# Properties predicted by machine learning for materials that may not exist

ML-HSE06 with spin–orbit coupling gives the In0.125Al0.875As0.375P0.625–AlSb0.1875As0.8125 heterointerface, coherently strained to (001)-oriented GaP (remark: this method failed a lab check) a hole barrier from the first layer into the second of -0.68 eV.